## monolayer h-BN on Pt(100)
ML-r²SCAN+rVV10 with HSE06 band edges results
remark: this method failed a lab check
electron barrier height: 3.86 eV

## Mg5Bi [Pmmn], (102) surface
ML-BEEF-vdW, on RPBE's structures results
energy of adsorption E_ad of hydrogen at the BEEF-vdW level: -0.15 eV

## amorphous SiO2–HfO2 dielectric stack incorporating a layer of Nb–Sc–O with cation fractions of 50% Nb and 50% Sc
ML-r²SCAN results
remark: a learned potential made the glass; this method failed a lab check; the HfO2 is largely crystalline
threshold voltage shift: -0.110 V

## Y2PtGa8 [P4/mmm]
ML-r²SCAN results
estimated bandgap: 0.00 eV

## amorphous Al84Ti16 oxide
ML-r²SCAN+rVV10 results
remark: a learned potential made the glass
mass per unit volume: 3.33 g/cm³

## MnIr4 [P-6m2, No. 187]
ML-r²SCAN results
estimated bandgap: 0.00 eV

## Cu(100)/WSi2N4 monolayer
ML-r²SCAN+rVV10 with HSE06 band edges results
remark: this method failed a lab check
electron barrier height: 0.69 eV

## Mn2ZnHgTe3Se [I-4, No. 82]
ML-HSE results
estimated bandgap: 1.80 eV

## CuTa2Nb2O6 (113) surface [P4/mmm, No. 123]
ML-RPBE results
DFT-RPBE CH3 adsorption energy: 0.16 eV

## Ga3Si3B3Sb6As4 [I-42d]
ML-HSE06 with spin-orbit coupling results
estimated bandgap: 0.85 eV

## As2O3 (211) surface [P-421c, No. 114], from the bulk band edges
ML-r²SCAN results
VBM depth below vacuum: 6.39 eV

## Zr6InGe2W3 [R3m, No. 160]
ML-r²SCAN results
estimated bandgap: 0.00 eV